Estimated by a model fitted to DFT

## scandium digermanide (021) (Cmcm) with an antimony (0001) (R-3m) overlayer
ML-predicted r²SCAN+rVV10 results
ideal work of separation (W_sep): 0.75 J/m²